{"formula": "I solute in Ag at 450 K", "xc": "ML-DFT-r2SCAN", "free energy of segregation to grain boundaries [eV]": -0.67}
{"formula": "In in Co at 900 K", "xc": "ML-DFT-r2SCAN", "free energy of segregation to grain boundaries [eV]": -0.67}
{"formula": "B solute in Co at 600 K", "xc": "ML-DFT-r2SCAN", "free energy of segregation to grain boundaries [eV]": -1.46}
{"formula": "Bi solute in Ti at 500 K", "xc": "ML-DFT-r2SCAN", "free energy of segregation to grain boundaries [eV]": -0.39}
{"formula": "La solute in Al at 400 K", "xc": "ML-DFT-r2SCAN", "free energy of segregation to grain boundaries [eV]": -1.81}
{"formula": "Br solute in Ni at 600 K", "xc": "ML-DFT-r2SCAN", "free energy of segregation to grain boundaries [eV]": -1.27}
{"formula": "Be in Ni at 400 K", "xc": "ML-DFT-r2SCAN", "free energy of segregation to grain boundaries [eV]": -0.40}
{"formula": "Pb solute in Au at 500 K", "xc": "ML-DFT-r2SCAN", "free energy of segregation to grain boundaries [eV]": -0.48}
{"formula": "H solute in Al at 850 K", "xc": "ML-DFT-r2SCAN", "free energy of segregation to grain boundaries [eV]": -0.18}
{"formula": "Cl in Au at 700 K", "xc": "ML-DFT-r2SCAN", "free energy of segregation to grain boundaries [eV]": -0.52}
{"formula": "C solute in Pd at 750 K", "xc": "ML-DFT-r2SCAN", "free energy of segregation to grain boundaries [eV]": -0.22}
{"formula": "Mg solute in hcp Co at 900 K", "xc": "ML-DFT-r2SCAN", "free energy of segregation to grain boundaries [eV]": -0.45}
{"formula": "P in Ru at 650 K", "xc": "ML-DFT-r2SCAN", "free energy of segregation to grain boundaries [eV]": -1.41}
{"formula": "C solute in Al at 900 K", "xc": "ML-DFT-r2SCAN", "free energy of segregation to grain boundaries [eV]": -0.45}
{"formula": "Co in hcp Co at 750 K", "xc": "ML-DFT-r2SCAN", "free energy of segregation to grain boundaries [eV]": -0.10}
{"formula": "Pb solute in Ti at 700 K", "xc": "ML-DFT-r2SCAN", "free energy of segregation to grain boundaries [eV]": -0.34}
{"formula": "Cd solute in W at 650 K", "xc": "ML-DFT-r2SCAN", "free energy of segregation to grain boundaries [eV]": -1.44}
{"formula": "Te solute in hcp Co at 600 K", "xc": "ML-DFT-r2SCAN", "free energy of segregation to grain boundaries [eV]": -0.77}
{"formula": "V in Rh at 500 K", "xc": "ML-DFT-r2SCAN", "free energy of segregation to grain boundaries [eV]": -0.13}
{"formula": "Al in Pt at 850 K", "xc": "ML-DFT-r2SCAN", "free energy of segregation to grain boundaries [eV]": 0.00}
{"formula": "Pd solute in Mo at 450 K", "xc": "ML-DFT-r2SCAN", "free energy of segregation to grain boundaries [eV]": -1.20}
{"formula": "H solute in Ni at 800 K", "xc": "ML-DFT-r2SCAN", "free energy of segregation to grain boundaries [eV]": -0.27}
{"formula": "Ir solute in Al at 800 K", "xc": "ML-DFT-r2SCAN", "free energy of segregation to grain boundaries [eV]": -0.62}
{"formula": "Ga in Rh at 450 K", "xc": "ML-DFT-r2SCAN", "free energy of segregation to grain boundaries [eV]": -0.33}
{"formula": "Fe in Ta at 600 K", "xc": "ML-DFT-r2SCAN", "free energy of segregation to grain boundaries [eV]": -0.92}
{"formula": "Y in W at 600 K", "xc": "ML-DFT-r2SCAN", "free energy of segregation to grain boundaries [eV]": -1.87}
{"formula": "Cu in Ti at 850 K", "xc": "ML-DFT-r2SCAN", "free energy of segregation to grain boundaries [eV]": -0.41}
{"formula": "P in Co at 600 K", "xc": "ML-DFT-r2SCAN", "free energy of segregation to grain boundaries [eV]": -0.87}
{"formula": "Pt solute in Al at 400 K", "xc": "ML-DFT-r2SCAN", "free energy of segregation to grain boundaries [eV]": -0.58}
{"formula": "Al solute in Pt at 600 K", "xc": "ML-DFT-r2SCAN", "free energy of segregation to grain boundaries [eV]": -0.01}
{"formula": "Mn solute in Ir at 400 K", "xc": "ML-DFT-r2SCAN", "free energy of segregation to grain boundaries [eV]": -0.19}
{"formula": "Co solute in Pd at 750 K", "xc": "ML-DFT-r2SCAN", "free energy of segregation to grain boundaries [eV]": -0.17}